{"formula": "In2Ag4B2Sb2Se11", "sg": "Pmma", "xc": "ML-HSE06 with spin-orbit coupling where it matters, averaged at 300 K, over all directions", "average effective mass of holes with the HSE06 hybrid functional [m0]": 0.80}
{"formula": "K3RbH4Se2", "sg": "C2/m", "xc": "ML-r2SCAN+rVV10", "mh [m0]": 5.5}
{"formula": "LiCrF6", "sg": "R-3", "xc": "ML-DFT (r2SCAN)", "mh [m0]": 13.1}
{"formula": "CrCsBr₃", "sg": "C2/c, monoclinic", "xc": "ML-r2SCAN+U", "mh [m0]": 8.1}
{"formula": "PbCu₂Te₂O₆Cl₂", "sg": "P2₁, monoclinic", "xc": "ML-DFT (r2SCAN)", "mh [m0]": 10.2}
{"formula": "CdTl₄I₆", "sg": "P4/mnc, tetragonal", "xc": "ML-r2SCAN+rVV10", "mh [m0]": 0.78}
{"formula": "ScAsSe₂S₂", "sg": "P222, orthorhombic", "xc": "ML-r2SCAN+rVV10", "mh [m0]": 1.27}
{"formula": "SnBi₂CoS₆", "sg": "R3, rhombohedral", "xc": "ML-r2SCAN+U", "mh [m0]": 1.63}
{"formula": "Tl5AtCl4", "sg": "C2/m", "xc": "ML-r2SCAN+rVV10", "mh [m0]": 0.47}
{"formula": "Co₄NbTa₃O₁₆", "sg": "C2/m, monoclinic", "xc": "ML-r2SCAN+U", "mh [m0]": 4.3}
{"formula": "AgB₁₅", "sg": "P1̄, triclinic", "xc": "ML-r2SCAN+rVV10", "mh [m0]": 0.84}
{"formula": "Zn3B7O13F", "sg": "R3c", "xc": "ML-DFT (r2SCAN)", "mh [m0]": 6.5}
{"formula": "CsKPtBr5Cl", "sg": "P-1", "xc": "ML-r2SCAN+rVV10", "mh [m0]": 3.09}
{"formula": "C₆H₈ClCuN₂", "sg": "C2/c, monoclinic", "xc": "ML-r2SCAN+rVV10", "mh [m0]": 10.4}
{"formula": "Ag₁₂CeLa₃S₁₂", "sg": "C2, monoclinic", "xc": "ML-DFT (r2SCAN)", "mh [m0]": 7.6}
{"formula": "GdSeF", "sg": "P6̄m2, hexagonal", "xc": "ML-DFT (r2SCAN)", "mh [m0]": 0.72}
{"formula": "In₂ScN₃", "sg": "Cmc2₁, orthorhombic", "xc": "an ML model of a calculation of effective masses (r2SCAN on HSE06's structure, without spin-orbit coupling)", "mean hole effective mass mh* [m0]": 1.89}
{"formula": "SrMnSe₂O₈", "sg": "R3̄, rhombohedral", "xc": "ML-r2SCAN+U", "mh [m0]": 6.1}
{"formula": "B₁₉H₁₄IN", "sg": "P1̄, triclinic", "xc": "ML-r2SCAN+rVV10", "mh [m0]": 10.5}
{"formula": "Na2TaH7", "sg": "C2/c", "xc": "ML-DFT (r2SCAN)", "mh [m0]": 1.84}
{"formula": "In2AlAsP2", "sg": "Cc", "xc": "ML-r2SCAN+rVV10", "mh [m0]": 0.50}
{"formula": "Ga₂BaSe₂S₂", "sg": "Cccm, orthorhombic", "xc": "ML-r2SCAN+rVV10", "mh [m0]": 0.94}
{"formula": "Mg₄H₄SeS₃F₄", "sg": "Pnma, orthorhombic", "xc": "ML-DFT (r2SCAN)", "mh [m0]": 1.92}
{"formula": "Sc₃Rb₂K₃Cs₄F₁₈", "sg": "P1̄, triclinic", "xc": "ML-DFT (r2SCAN)", "mh [m0]": 37}